Calculated results with some random noise added

Crystal & Case & Theory & E_B (neutral) [eV] \\
\hline
monoclinic HfO2 & complex of a single Y atom replacing Hf and the Ta_Hf substitutional defect at nearest-neighbour separation & approximate HSE06 & 4.83 \\